These calculated values have been blurred a little, so none is exact.

In the approximate HSE06 description of a vacancy on the Ga sublattice paired with Si substituting for Ga (VGa–SiGa) in zinc-blende GaP (F-43m) (remark: Si_Ga–v_Ga can rearrange into a lower defect; v_Ga can rearrange into a lower defect), the pairing energy ((Si_Ga-V_Ga)^{0} formed from Si_Ga^{+} + V_Ga^{-}, positive if bound) is about 0.59 eV.
Based on approximate r2SCAN, the 2D migration barrier in the (0 0 1) plane for Au diffusing interstitially in hexagonal AlN (P6_3mc, wurtzite, q = +1) is estimated at 0.8 eV.
Based on approximate HSE06, the transition level ε(−/0) measured from the VBM for N substituting for O (NO) in A-type La2O3 is estimated at 2.5 eV.
Approximate PBE0 | S on O's site next to interstitial Li in monoclinic HfO2 (P21/c) (remark: a level of S_O–Li_i may be missing) | transition level ε(+/3+) measured from the VBM | about 2.16 eV
Based on approximate r2SCAN+rVV10 with HSE06 band edges, the Schottky barrier Φ_p for Fm-3m VH2(111) on P63/mmc MnTe(10-10) (remark: this method failed a lab check: a barrier's change between two metals on one substrate) is estimated at about 0.53 eV.
In the approximate HSE06 + spin-orbit coupling description of the Se-for-Ge substitution at plane 3, site 3 (3 Ge + 1 Si coordination) in a-Ti0.62(Si,Ge)0.38-on-Si0.5Ge0.5 contact sample 4, the segregation energy ΔE_seg vs. bulk is -1.36 eV.
Next is F_i at the GaAs/Ge(001) heterointerface (1.55·10¹⁴ at./cm²), where approximate r2SCAN puts the E_seg (from bulk Ge) at about -0.53 eV.
Our approximate r2SCAN estimate of the E_seg (relative to bulk Si0.75Ge0.25) for the Si/Si0.75Ge0.25(001) heterojunction with H incorporated interstitially at the interface (0.83·10¹⁴ at./cm²) (remark: the alloy is an ordered stand-in) is about -0.03 eV.
Within the approximate HSE06 + spin-orbit coupling approximation, the VBO (Al0.125Ga0.875As relative to ZnS0.5625Te0.4375) for the AlGaAs (Al fraction 0.125)/ZnSTe (Te fraction 0.4375) heterojunction, (110) orientation, at the in-plane lattice constant of GaAs takes the value 0.56 eV.
Approximate r2SCAN three-dimensional diffusion barrier (upper limit) for W diffusing interstitially in monoclinic ZrO2 (P2_1/c, monoclinic, q = +6) (remark: r2SCAN's barrier changed by -0.81 eV from the smaller supercell to the larger, so it may not be converged in the cell's size; The r2SCAN search in 96 sites also met a path whose top is at only about 2.0 eV): about 2.72 eV.
In this work, the pairing energy (neutral pair from neutral constituents, positive if bound) for Ti substituting for Hf paired with Sr substituting for Hf (TiHf–SrHf) in monoclinic HfZrO4 (Pc, ordered alloy) (remark: the host may rearrange around Sr_Hf–Ti_Hf(0)) at the approximate HSE06 level is about 0.5 eV.
Approximate r2SCAN+rVV10 with HSE06 band edges predicts the VBO (SrMg2Bi2 relative to Bi2Te2S) for SrMg2Bi2(0001) deposited on Bi2Te2S(0001) to be 1.77 eV.
